Machine-learning estimates for possibly hypothetical materials.

[ML-r²SCAN] WRh3 on Ga2AsP(110): interface energy = 0.57 J/m²